* hexagonal Co3Ga in #194: ML-GGA-PBEsol phonon-limited resistivity at 300 K 15.2 μΩ cm
* monoclinic Tb6YMg4Te13 in #12: ML-r²SCAN phonon-limited resistivity at 300 K 57 μΩ cm
* hexagonal U2Ta in #191: ML-r²SCAN phonon-limited resistivity at 300 K 56 μΩ cm
* tetragonal Ba6Ca3Cu9Ni2Au4 in #99: ML-r²SCAN phonon-limited resistivity at 300 K 30.9 μΩ cm
* orthorhombic Sc12Ni5Zn in #71: ML-r²SCAN phonon-limited resistivity at 300 K 206 μΩ cm
* hexagonal Ti7B10C2 in #187: ML-r²SCAN phonon-limited resistivity at 300 K 10.5 μΩ cm
* cubic Os7Sb in #225: ML-r²SCAN phonon-limited resistivity at 300 K 16.9 μΩ cm
* Nb6Ni16Si7 G phase: ML-r²SCAN phonon-limited resistivity at 300 K 86 μΩ cm
* hexagonal Nb3VS6 in #182: ML-r²SCAN phonon-limited resistivity at 300 K 80 μΩ cm
* NbW3 in P4/nmm: ML-PBEsol with spin–orbit coupling phonon-limited resistivity at 300 K 4.8 μΩ cm
* orthorhombic DyCoGe in #63: ML-GGA-PBEsol phonon-limited resistivity at 300 K 66 μΩ cm
* MgZn4CoNi4Ir in R-3m: ML-r²SCAN phonon-limited resistivity at 300 K 10.4 μΩ cm
* Na3Mn2FeNi6 in P-6m2: ML-r²SCAN phonon-limited resistivity at 300 K 15.8 μΩ cm
* orthorhombic Ni2In in #63: ML-r²SCAN phonon-limited resistivity at 300 K 12.3 μΩ cm
* monoclinic Te5O4 in #14: ML-GGA-PBEsol phonon-limited resistivity at 300 K 60 μΩ cm
* tetragonal Tm2Ag3In5 in #99: ML-r²SCAN phonon-limited resistivity at 300 K 21.6 μΩ cm
* Pr3Mg4Ag5Au15 in R-3m: ML-r²SCAN phonon-limited resistivity at 300 K 29.0 μΩ cm
* rhombohedral GaCo2Pd in #166: ML-GGA-PBEsol phonon-limited resistivity at 300 K 9.3 μΩ cm
* TaPd2Pt in I-4m2: ML-r²SCAN phonon-limited resistivity at 300 K 11.9 μΩ cm
* YMgNb6Si2Pt3Rh in P-3m1: ML-r²SCAN phonon-limited resistivity at 300 K 80 μΩ cm
* trigonal In9B in #162: ML-r²SCAN phonon-limited resistivity at 300 K 25.1 μΩ cm
* cubic PtP3 in #204: ML-r²SCAN phonon-limited resistivity at 300 K 98 μΩ cm
* orthorhombic Nd3Ni4Ge2Ru2Rh2 in #57: ML-r²SCAN phonon-limited resistivity at 300 K 76 μΩ cm
* cubic WMg12 in #204: ML-PBEsol with spin–orbit coupling phonon-limited resistivity at 300 K 23.7 μΩ cm
* monoclinic Ti2NbC in #12: ML-r²SCAN phonon-limited resistivity at 300 K 51 μΩ cm
* CrSe3 in P-4m2: ML-r²SCAN phonon-limited resistivity at 300 K 75 μΩ cm
* orthorhombic SrZn3Hf3 in #59: ML-r²SCAN phonon-limited resistivity at 300 K 77 μΩ cm
* monoclinic Gd2Co2Ni5B3N4 in #5: ML-r²SCAN phonon-limited resistivity at 300 K 42.2 μΩ cm
* Mn3SnSi2 in P6/mmm: ML-GGA-PBEsol phonon-limited resistivity at 300 K 36.1 μΩ cm
* rhombohedral Hf2Al4C5 in #166: ML-r²SCAN phonon-limited resistivity at 300 K 53 μΩ cm
* tetragonal MgPd3 in #139: ML-GGA-PBEsol phonon-limited resistivity at 300 K 20.1 μΩ cm
* hexagonal HfC in #187: ML-r²SCAN phonon-limited resistivity at 300 K 21.0 μΩ cm